Machine-learning estimates, not calculations

With ML-predicted r²SCAN+rVV10, we obtain for I4/mcm TiSb2(101) on F-43m ZnS(100) (remark: this method failed a lab check: work of separation) a work of separation of 0.9 J m⁻².
With ML-predicted r²SCAN+rVV10, we obtain for an orthorhombic NbB(001)/monoclinic Y2Si2O7(010) stack (remark: this method failed a lab check: work of separation) a work of separation of 1.5 J m⁻².
Calculations on a B2 SmRh(100)/cubic Sc2O3(100) stack with ML-predicted r²SCAN+rVV10 (remark: this method failed a lab check: work of separation) yield a work of separation of 2.1 J m⁻².
Calculations on Pmmn TaNi3(001) on P63/mmc Ti(0001) with ML-predicted r²SCAN+rVV10 yield a work of separation of 5.1 J m⁻².